Machine-learning estimates, not calculations

Within ML-HSE06, N on O's site next to interstitial F in anatase TiO2 (space group I41/amd) (remark: shallow levels aren't counted) is found to have a +4/-2 level relative to the VBM of 2.27 eV.